compound	symmetry	method	L* (CIELAB colour)
HfRhCuSn	F-43m	ML-DFT-r2SCAN	74.8
La2CaGa4	Immm	ML-DFT-r2SCAN	76.5
Sc6NiSn2	P-62m	ML-DFT-r2SCAN	71.3
CaYRu2Si2	P4mm	ML-DFT-r2SCAN	73.2
Co4PdSe8	C2/m	ML-DFT-r2SCAN	74.5
V2FeB6	R-3m	ML-DFT-r2SCAN	77.6
Y3GeTb2	Pm	ML-DFT-r2SCAN	75.6
SrRh6GaSb3	P-6m2	ML-DFT-r2SCAN	78.3
Lu9Sn4Te9	Cmmm	ML-r2SCAN+rVV10	67.4
NbVCr4	P4/mmm	ML-DFT-r2SCAN	80.9
Y3Zn11	P21	ML-DFT-r2SCAN	80.3
CaCuAgGa2	I-4m2	ML-DFT-r2SCAN	86.6
Sr2ZnGeN	P4/mmm	ML-DFT-r2SCAN	66.1
Ca8Tb14Y2FeAu7	P2/m	ML-DFT-r2SCAN	78.8
SeSc2Pd	P4/mmm	ML-DFT-r2SCAN	66.2
LaRh2O6	C2/m	ML-DFT-r2SCAN	53.9
Au2AsP2	C2/m	ML-DFT-r2SCAN	73.7
Al3V12InCu3	P-6m2	ML-DFT-r2SCAN	79.7
Y3Zr7TaAl2Ru2	Pmmn	ML-DFT-r2SCAN	79.2
Mg2TaZnCr2In12	P4mm	ML-DFT-r2SCAN	87.2
LaNi2Bi2	P4/nmm	ML-DFT-r2SCAN	75.4
Y4Zn2GaAl	R-3m	ML-DFT-r2SCAN	79.1
TiWN2	P4/mmm	ML-DFT-r2SCAN	96.5
TiSnSi	P21/m	ML-DFT-r2SCAN	78.4